Estimated by a model fitted to DFT

{"formula": "strontium nitride iodide (0001) grown on cesium hexachloroplatinate (111)", "xc": "ML-r²SCAN+rVV10", "work of separation [J/m^2]": 0.1}
{"formula": "P4/nmm LaOF(100) on I41/a SrMoO4(001)", "xc": "ML-r²SCAN+rVV10", "work of separation [J/m^2]": 0.6}
{"formula": "calcium titanate (001) grown on Ga2AsP (112) [zincblende (110)]", "xc": "ML-r²SCAN+rVV10", "work of separation [J/m^2]": 1.3}
{"formula": "tetrairon nitride (111) grown on La10Si8O3 (10-10)", "xc": "ML-r²SCAN+rVV10", "work of separation [J/m^2]": 2.7}
{"formula": "Pm-3m ThTe(110) on P42/mnm IrO2(100)", "xc": "ML-r²SCAN+rVV10", "work of separation [J/m^2]": 4.4}
{"formula": "dititanium oxide (0001) grown on magnesium orthosilicate (100)", "xc": "ML-r²SCAN+rVV10", "remark": "this method failed a lab check: work of separation", "work of separation [J/m^2]": 1.5}
{"formula": "film of thallium (0001) on zirconium silicate (100)", "xc": "ML-r²SCAN+rVV10", "remark": "this method failed a lab check: a work of adhesion's change between two substrates", "work of separation [J/m^2]": 0.5}
{"formula": "osmium (10-11) grown on RbSmSe2 (10-11)", "xc": "ML-r²SCAN+rVV10", "remark": "this method failed a lab check: work of separation", "work of separation [J/m^2]": 1.4}